Machine-learning estimates, not calculations

formula  theory  remark  work of separation [J/m²]
ruthenium (0001) on a CaTi2O4 (021) substrate  surrogate r2SCAN+rVV10  -  3.51
VRh3 (100) on a mercuric fluoride (110) substrate  surrogate r2SCAN+rVV10  this method failed a lab check: work of separation  3.19